Q: What does ML-r²SCAN+U and HSE06 give for MgNi7Al16O32 in Cm?
A: The ε_inf is 3.18.

Task: estimate the ML-r2SCAN result for Y₃In₂Ge₅F₂₅ in Fmm2, no. 42.
Answer: ε_inf 2.56

Q: What does ML-r²SCAN and r²SCAN+rVV10 give for rubidium iodide (RbI₃) in Pnma, no. 62?
A: The ε_inf is 4.41.

Q: What does ML-HSE06 give for Hf₂Ta₂Co₅Sn₂O₁₈ in P1̄, no. 2?
A: The ε_inf is 4.42.